| compound | theory | remark | n-type barrier height [eV] |
|---|---|---|---|
| C2/m Sr2Ru3O10(10-1) on I4/mmm BaO2(001) | ML-r²SCAN+rVV10 with HSE06 band edges | this method failed a lab check | 2.91 |
| P4/mmm Sr2Nb5O9(001) on I222 Ag2BaSnS4(001) | ML-r²SCAN+rVV10 with HSE06 band edges | this method failed a lab check | 0.20 |